Surrogate-model predictions

Q: What does ML-HSE06 give for Ge on Si's site next to In on C's site in 4H-SiC in P63mc?
A: The binding energy (positive if they attract) (Ge_Si(0) + In_C(+2) → Ge_Si–In_C(+2)) is 0.08 eV.